ML-r²SCAN+rVV10 predicts that Pm-3m HoHg(110) on I4/mcm Pt3Ge(112) (remark: this method failed a lab check) has a separation work of 3.85 J/m².